# Neural-network predictions for possibly hypothetical materials

According to ML-r2SCAN meta-GGA, Ga2Be2BaN4 (Cm) has an isochoric specific heat at 298 K of 0.443 J/(g K).